Output of a DFT surrogate for materials that may not exist

Compound	Method	Remark	Conduction band offset E<sub>c</sub>(LaGa<sub>0.5</sub>In<sub>0.5</sub>O<sub>3</sub>) − E<sub>c</sub>(BaTiO<sub>3</sub>) [eV]
BaTiO<sub>3</sub>–LaGa<sub>0.5</sub>In<sub>0.5</sub>O<sub>3</sub> heterointerface (substrate: Sr<sub>0.5</sub>Ca<sub>0.5</sub>SnO<sub>3</sub>(001))	an ML model of a dielectric-dependent hybrid + spin-orbit coupling	this method failed a lab check	1.87